Panel (b): Y₄TiS₄O₃.₉₅Te₀.₀₅, room-temperature ML-estimated band gap E_g 0.65 electron volts. Panel (b): YGe₃Co, room-temperature ML-estimated bulk modulus K 100 GPa.